ML-r2SCAN gives Be2BPN4 (space group I-4) a highest phonon frequency of 1170 cm-1.